1. rhombohedral CoGeNb4O22P4 (R32, #155): ML-r²SCAN with spin–orbit coupling conduction spin splitting 0 meV
2. monoclinic CaCr8O20 (P2, #3): ML-r²SCAN+U largest atomic moment 2.1 μB
3. orthorhombic Cu6GaO5SnTaTi5 (Pmn21, #31): ML-DFT-r2SCAN lead of parallel spins over the best other order 1 meV per magnetic atom
4. BaBi3Al3TiO12 (R3): ML-r²SCAN+U hole mass (in the ab plane) 2.9 m_e